Compound, Symmetry, Functional, Imaginary part of the dielectric constant due to interband transitions at 0.5 eV
SrIrBi4, "Pmma, no. 51", ML-r²SCAN, 41.8
FeNiPd9Au2, "P4/mmm, no. 123", ML-r²SCAN, 81